Output of a DFT surrogate for possibly hypothetical materials (not calculations).

Within ML-r²SCANh, Ru$_{2}$ZrO$_{6}$ (P4$_{2}$/mnm) (remark: without LO-TO splitting) is found to have a highest zone-center phonon frequency of 768 cm-1. PaAs (100) [Fm-3m] deposited on Ga$_{2}$AsP (001) [P-4m2] [zincblende (100)] was studied in ML-r²SCAN+rVV10 with HSE06 band edges (remark: this method failed a lab check), where its electron barrier equals 1.02 eV. Within ML-r²SCAN+rVV10, the WO$_{3}$ (−101)–Ir (111) interface (remark: this method failed a lab check) is found to have a work of separation of 0.61 J/m². Within ML-DFT (r2SCAN), the (11-20) surface of Y2Rh3IrSi4 (P3m1) is found to have a surface energy of 1.77 J/m2.